SrBaInSbO6 (R3, rhombohedral) by ML-HSE06 hybrid DFT => estimated band gap 3.01 eV
BaCa(SeO4)2 (R-3m, rhombohedral) by ML-r2SCAN meta-GGA => bulk modulus 54 GPa
non-crystalline Co-B-Fe (21 at.% B and 6 at.% Fe, balance Co) by ML-r2SCAN meta-GGA (remark: a learned potential made the glass) => formation energy 0.02 eV/atom
Al2Bi2B2IrSe6 (Pbcm, orthorhombic) by ML-r²SCAN+rVV10 => shear modulus 22.5 GPa
Al2HfN3 (Pmm2) by ML-r2SCAN meta-GGA => phonon-limited resistivity at 300 K 22.6 μΩ cm
crystalline Ti3MoC4 gate electrode on amorphous HfO2, interfacial oxygen 4.5 nm⁻² by ML-r2SCAN meta-GGA (remark: a learned potential made the glass) => unrelaxed work of separation 3.29 J/m²
Ho2Pt4Zn5 (Fmmm) by ML-r2SCAN meta-GGA => plasma frequency 3.50 eV
Sr4SnTeS (I2_12_12_1, orthorhombic) by ML-HSE06 hybrid DFT => estimated band gap 1.09 eV
Mg2Rh3Te(10-10) (P-3m1, trigonal) by ML-r2SCAN meta-GGA => work function 4.10 eV
Ba0.5Sr0.5TiO3/K0.5Ag0.5TaO3 heterojunction on SrTiO3(001) by an ML model of a dielectric-dependent hybrid with spin–orbit coupling (remark: this method failed a lab check) => hole barrier from the first layer into the second 0.07 eV
PdCo2Si3 (P212121), (010) surface by ML-r2SCAN meta-GGA => work function 4.79 eV
amorphous Sb18Se67S15 by ML-r²SCAN+rVV10 (remark: a learned potential made the glass) => density 4.41 g/cm³
Ba6Sr7Pd2Pt10 (P-1) by ML-r2SCAN meta-GGA => bulk modulus 48.2 GPa
Ti4N3(20-21) (P6_3mc, hexagonal) by ML-RPBE => adsorption energy of COOH by RPBE -2.49 eV
Ba6In2NF (Fm-3m, cubic), F_In + In_F antisite pair, charge: 0 by ML-r²SCAN+rVV10 => energy to exchange two nearby atoms 1.59 eV
Sc8Mn8In8Se3S21 (Pnma) by ML-r2SCAN meta-GGA => mean electron mass 1.94 m_e